Rough figures, taken from calculations and perturbed at random.

According to approximate r²SCAN, the upper bound to the energy barrier for migration in three dimensions for Va_Al-mediated Zn_Al diffusion in corundum Al2O3 (R-3c, q=-4) (remark: The guest and the vacancy have formal charges of one sign, so they may repel, and be kept together only by the definition) equals about 2.5 eV.
When Cr migration by the interstitial mechanism in HfZrO4 (Pc, ordered ferroelectric, charge +3, unpaired electrons: 3) is treated with approximate r²SCAN, the upper limit on E_mig for (0 1 0) in-plane diffusion is about 3.6 eV.
The approximate r²SCAN functional places the upper bound to the energy barrier for migration in three dimensions for interstitial Pd diffusion in hexagonal La2O3 (P-3m1, q=0) at 1.0 eV.
Question: For interstitial Li diffusion in 4H-SiC (P6_3mc, q=+1), what is the upper bound to the energy barrier for migration in three dimensions in approximate r²SCAN? Answer: 1.87 eV.
With the approximate r²SCAN functional, the upper limit on E_mig for (1 0 0) in-plane diffusion for Va_Al-mediated Sn_Al diffusion in θ-Al2O3 (C2/m, q=-2) (remark: The r2SCAN search in the smaller supercell gave a path whose top lies 0.3 eV above this path's highest saddle in that same cell) works out to about 3.1 eV.
The approximate r²SCAN functional places the upper bound to the energy barrier for migration in three dimensions for interstitial Cl diffusion in rutile GeO2 (P4_2/mnm, q=-1) (remark: In r2SCAN a form with the displaced host atom further from the guest, or the host further rearranged, lies up to 0.3 eV below the lowest compact form) at about 0.46 eV.
Note on La migration by the interstitial mechanism in Ga2O3 (C2/m, β-phase, charge +3) (remark: r2SCAN's barrier changed by +0.32 eV from the smaller supercell to the larger, so it may not be converged in the cell's size; In r2SCAN a form with the displaced host atom further from the guest, or the host further rearranged, lies up to 0.8 eV below the lowest compact form; The r2SCAN search in 90 sites also met a path whose top is at only about 1.1 eV): upper limit on E_mig for (2 0 1) in-plane diffusion with approximate r²SCAN is about 2.29 eV.
The table lists the approximate r²SCAN upper limit on E_mig for (0 1 0) in-plane diffusion for interstitial In diffusion in polar orthorhombic HfO2 (Pca2_1, q=+3) (remark: r2SCAN's barrier changed by +0.53 eV from the smaller supercell to the larger, so it may not be converged in the cell's size) as 2.3 eV.
We consider interstitial Ni diffusion in zircon-type HfSiO4 (I4_1/amd, q=+2, unpaired electrons: 2), for which the approximate r²SCAN upper bound to the energy barrier for migration in three dimensions is about 2.33 eV.
For vanadium migration by the interstitial mechanism in AlN (P63mc, wurtzite, charge +2, unpaired electrons: 3) (remark: r2SCAN's barrier changed by +0.47 eV from the smaller supercell to the larger, so it may not be converged in the cell's size), we find the approximate r²SCAN upper bound to the energy barrier for migration in three dimensions to be about 3.05 eV.
Our approximate r²SCAN estimate of the upper bound to the energy barrier for migration in three dimensions for interstitial Be diffusion in monoclinic ZrO2 (P2_1/c, q=+2) is 2.58 eV.
The entry for interstitial S diffusion in wurtzite GaN (P6_3mc, q=0) records the approximate r²SCAN upper bound to the energy barrier for migration in three dimensions as 1.29 eV.
Entry for interstitial Cu diffusion in rutile SnO2 (P4_2/mnm, q=+2, unpaired electrons: 1): approximate r²SCAN upper bound to the energy barrier for migration in three dimensions = 2.2 eV.
At the approximate r²SCAN level, the upper limit on E_mig for (0 1 0) in-plane diffusion for interstitial Cr diffusion in ordered ferroelectric Hf0.5Zr0.5O2 (Pc, q=0, unpaired electrons: 2) (remark: If the spin changes on the way, to 4 unpaired electrons, the barrier in r2SCAN could be as low as 1.94 eV; If the spin changes on the way, to 4 unpaired electrons, the barrier in HSE06 could be as low as 1.79 eV) is about 2.58 eV.
For interstitial La diffusion in rhombohedral YOF (R-3m, q=+3) (remark: In r2SCAN the search met a form with two or more host atoms on other elements' sites, 3.7 eV under the path's top), we find the approximate r²SCAN upper bound to the energy barrier for migration in three dimensions to be about 4.16 eV.
With exchange and correlation described by approximate r²SCAN, the upper bound to the energy barrier for migration in three dimensions for interstitial Sn diffusion in 4H-SiC (P6_3mc, q=+2) is 4.0 eV.
For interstitial Co diffusion in hexagonal La2O3 (P-3m1, q=0, unpaired electrons: 1), the approximate r²SCAN upper bound to the energy barrier for migration in three dimensions is 0.6 eV.
Our approximate r²SCAN estimate of the upper limit on E_mig for (2 0 -1) in-plane diffusion for interstitial Mn diffusion in θ-Al2O3 (C2/m, q=+2, unpaired electrons: 5) is about 1.91 eV.
